Machine-learning estimates, not calculations

Within ML-predicted r2SCAN+rVV10, Pnma SnS(100) on Cmcm CaSO4(100) is found to have a work of separation of 0.3 J/m^2.